# Surrogate-model predictions for possibly hypothetical materials (not calculations)

| crystal | space group | system | functional | remark | result |
|---|---|---|---|---|---|
| TiTa6Cr2 | C2/m | - | ML-DFT-r2SCAN | - | plasma energy ħω_p 4.45 eV |
| interface between Ti3Sb and Si(100), with interfacial Al | - | - | ML-r2SCAN with HSE06 band edges | this method failed a lab check | Schottky barrier to the conduction band 0.34 eV |
| amorphous Sn57Si24In19 oxide | - | - | ML-r2SCAN+rVV10 | a learned potential made the glass | energy of formation ΔEf -2.02 eV atom⁻¹ |
| Y3Ir3Ti | Cmcm | (010) slab | ML-RPBE | - | hydrogen adsorption energy calculated with the RPBE functional -0.66 eV |
| Ba5Sb4(100) [Cmce] covered by ZrO2(110) [Fm-3m] | - | - | ML-r2SCAN+rVV10 with HSE06 band edges | - | VBO (ZrO2 − Ba5Sb4) -3.64 eV |
| RbCu3Te2 | P-3m1 | (0001) surface | ML-DFT-r2SCAN | - | surface energy per unit area 0.20 J m⁻² |
| LaRu | Cmcm | (010) slab | ML-DFT-r2SCAN | - | vacuum work function 2.59 eV |
| Ba2GeB2O7 | I4/mmm | Ge_{i} | ML-DD-RSH-CAM | further charges may be stable | ε(+1/0) − Ev 5.07 eV |
| SrAuAl4 | Cmcm | - | ML-DFT-r2SCAN | - | formation enthalpy -0.37 eV atom⁻¹ |
| ordered Mg0.5Cd0.5GeP2 | I-4 | Se_{P} | an ML model of the study of a defect (r2SCAN, against HSE06's band edges) | further charges may be stable | E_form (mid-gap Fermi level, growth conditions favoring the defect) 1.27 eV |
| Ni3WOP3 | Pm-3m | - | ML-DFT-r2SCAN | - | G-modulus 52 GPa |
| Rb5Na20Ti2Nb3O25 | P-1 | - | ML-DFT-r2SCAN | - | hole effective mass mp* 18.2 m_e |
| IrSiTe | P2_1/c | V_{Si} | ML-DFT-HSE06 | further charges may be stable | ε(+1/0) − Ev 0.35 eV |
| P-62m TaN(10-10) on P-3m1 Sb2Te(0001) | - | - | ML-r2SCAN+rVV10 | this method failed a lab check | work of interfacial separation 1.92 J m⁻² |
| ZnGa2TiO6 | R3 | - | ML-DFT-r2SCAN | without LO-TO splitting | highest optical phonon frequency at Γ 713 cm-1 |
| TiAsO3(VO4) | P2_1 | - | ML-DFT-r2SCAN | - | formation enthalpy -2.30 eV atom⁻¹ |
| Na3SeS2 | Pbam | - | ML-DFT-r2SCAN | - | r2SCAN-calculated ε_inf 4.15 |
| C(0001) [P6_3/mmc]/SrMg2N2(10-11) [P-3m1] interface | - | - | ML-r2SCAN+rVV10 | this method failed a lab check | work of interfacial separation 0.47 J m⁻² |
| amorphous C89H11 at 3.112 g/cm³ | - | - | ML-r2SCAN+rVV10 | a learned potential made the glass | Young modulus 699 GPa |
| monolayer Bi2Se3 on ZrSiSe | - | - | ML-r2SCAN+rVV10 | - | work of adhesion W_adh for rigid separation 0.29 J m⁻² |
| Ni3Ge(111) [Pm-3m]/TiS2(0001) [P-3m1] interface | - | - | ML-r2SCAN+rVV10 | this method failed a lab check | work of interfacial separation 1.38 J m⁻² |
| ordered LaGa0.5Al0.5 | P4/n | - | ML-DFT-r2SCAN | - | G-modulus 26.9 GPa |
| monolayer MoSe2 on TaN(110) | - | - | ML-r2SCAN+rVV10 | - | work of adhesion W_adh for rigid separation 1.43 J m⁻² |
| amorphous SiMgTaON (24.7 at.% Si, 10 at.% Mg, 2.2 at.% Ta, 59.3 at.% O and 3.8 at.% N) | - | - | an ML model of a learned potential | - | mass density 2.84 g/cm3 |